Estimated by a model fitted to DFT

Calculations on the nearest-neighbour configuration of the P-on-Ge substitution and the Cl_O substitutional defect in rutile GeO2 in P42/mnm with estimated HSE06 (remark: shallow levels aren't counted) yield a +2/0 ionization level above the VBM of 2.92 eV.

Calculations on magnesium on the tungsten site paired with interstitial nickel in 2H-WS2 with ML-predicted HSE06 (remark: shallow levels aren't counted) yield a location of ε(0/-1) above the valence band edge of 0.36 eV.

With estimated HSE06, we obtain for interstitial cobalt beside boron substituting for silicon in 4H-SiC (remark: shallow levels aren't counted) a (+1/0) level measured from the valence band maximum of 1.38 eV.

Calculations on Mg occupying one Hf site next to one Li atom in place of a host Hf atom in monoclinic HfO2 with surrogate HSE06 (remark: shallow levels aren't counted) yield a ε(-3/-5) above the valence band maximum of 2.49 eV.

With estimated HSE06, we obtain for interstitial Mn and an empty Ga lattice site on neighbouring sites in wurtzite GaN (remark: shallow levels aren't counted) a +2/+1 thermodynamic level (from VBM) of 0.6 eV.

Calculations on substitutional K on the In sublattice next to Te in place of one As atom in In0.5Ga0.5As, with In and Ga in alternate (001) planes (the real alloy is mostly random) with surrogate HSE06 (remark: shallow levels aren't counted) yield a transition level above valence band (0/-1) of 0.07 eV.

With estimated HSE06, we obtain for Ge on the Al sublattice and S occupying one O site on neighbouring sites in corundum (Al2O3) (remark: shallow levels aren't counted) a +5/+3 level relative to the VBM of 0.09 eV.

Calculations on the Co_i defect directly beside one W atom in place of a host Zr atom in HfZrO4 in Pc (an ordered alloy) with ML-HSE06 (remark: shallow levels aren't counted) yield a thermodynamic -4/-5 level above the valence band of 5.51 eV.

With estimated HSE06, we obtain for a substitutional rhenium impurity at the zirconium site adjacent to vanadium at an interstitial site in monoclinic ZrO<sub>2</sub> (remark: shallow levels aren't counted) an acceptor ionization energy (0/-1) of 4.49 eV.

With ML-estimated HSE06, we obtain for interstitial Fe in the first coordination shell of one As atom in place of a host N atom in 2H-AlN (remark: shallow levels aren't counted) a location of ε(+4/+3) above the valence band edge of 0.02 eV.

With ML-HSE06, we obtain for the As_B-Mg_B complex in cubic BN (remark: shallow levels aren't counted) a transition level above valence band (+1/-1) of 4.31 eV.

With ML-HSE06, we obtain for the first-neighbour pair formed by Mo at a site normally held by La and the Hf-on-Al substitution in rhombohedral perovskite LaAlO3 (remark: shallow levels aren't counted) a transition level above valence band (-1/-2) of 5.26 eV.

With ML-estimated HSE06, we obtain for the Bi_Si-Li_i pair in Si-I (remark: shallow levels aren't counted) a +1/0 thermodynamic level (from VBM) of 0.94 eV.

Calculations on the O_Si-Y_Si pair in α-quartz SiO2 in P3221 with ML-estimated HSE06 (remark: shallow levels aren't counted) yield a thermodynamic charge transition level (+2/+1) from the valence band of 0.36 eV.

With ML-estimated HSE06, we obtain for S on Se's site next to W on Zn's site in zinc-blende ZnSe (remark: shallow levels aren't counted) a transition level above valence band (0/-1) of 2.32 eV.

With estimated HSE06, we obtain for the Cl_i defect adjacent to a vacant Sn site in tetragonal rutile SnO2 (remark: shallow levels aren't counted) a ε(+2/+1) above the valence band maximum of 0.43 eV.

Calculations on Sn on Ga's site next to interstitial vanadium (V, which isn't a vacancy) in beta-Ga2O3 in C2/m with ML-predicted HSE06 (remark: shallow levels aren't counted) yield a (4+/3+) level relative to the valence band maximum of 1.65 eV.

Calculations on Ga at a Si site beside Be on the Si site in beta-Si3N4 in P63/m with surrogate HSE06 (remark: shallow levels aren't counted) yield a transition level above valence band (+1/0) of 0.04 eV.

Calculations on a nearest-neighbor pair of a Re_Si substitution and an Ag_Si substitution in zircon-type ZrSiO4 with estimated HSE06 (remark: shallow levels aren't counted) yield a E(-2/-3) − E_VBM of 5.12 eV.

Calculations on a nearest-neighbor pair of a S_As substitution and a Ge atom occupying a Ga site in zinc-blende GaAs with estimated HSE06 (remark: shallow levels aren't counted) yield a transition level above valence band (+2/0) of 0.93 eV.

Calculations on a nearest-neighbor pair of a V_In vacancy and substitutional beryllium on the gallium sublattice in InGaZnO4 in P2/m (an ordered alloy) with ML-estimated HSE06 (remark: shallow levels aren't counted) yield a position of the +1/0 level above the VBM of 0.47 eV.

Calculations on C on As's site next to Ti on B's site in cubic BAs with surrogate HSE06 (remark: shallow levels aren't counted) yield a 0/-1 charge-state transition energy above the VBM of 1.5 eV.

Calculations on Sb on La's site next to interstitial Mn in hexagonal La2O3 in P-3m1 with ML-predicted HSE06 (remark: shallow levels aren't counted) yield a +7/+6 thermodynamic level (from VBM) of 0.58 eV.

With ML-estimated HSE06, we obtain for substitutional F on the O site directly beside P substituting for O in anatase (TiO2) (remark: shallow levels aren't counted) an energy of the +6/0 transition above the valence band top of 2.56 eV.